Machine-learning estimates, not calculations

4H-SiC, O–As complex (OSi–AsC)
functional: estimated hybrid DFT (HSE06)
remark: shallow levels aren't counted
(+/0) donor level above the valence band: 2.27 eV

h-BN (space group P63/mmc), Ge on B's site next to N on B's site
functional: ML-predicted hybrid DFT (HSE06)
remark: shallow levels aren't counted
(0/−) acceptor level above the valence band: 3.49 eV